Estimated by a model fitted to DFT

o-hafnia (#29), defect pair of interstitial carbon and barium incorporated on the hafnium sublattice
functional: ML-HSE
remark: shallow levels aren't counted
transition level above valence band (-2/-4): 4.16 eV